At the ML-r²SCAN level, In at infinite dilution in rhodium [Fm-3m] shows a solution energy relative to the elemental solute of -0.41 eV. At the ML-HSE06 level, Ge_Mg in MgHg2Se3 [Imm2] (remark: further charges may be stable) shows a charge-state transition level (+1/0) referenced to the VBM of 0.93 eV. According to ML-HSE06, Li_Hg in MgHgZn2Se4 [I-42m] (remark: further charges may be stable) has an acceptor ionization energy (0/−1) of 0.11 eV. According to ML-r2SCAN+rVV10, NaNdTeS [Cmmm] has a hole effective mass m_h* of 0.63 m_0.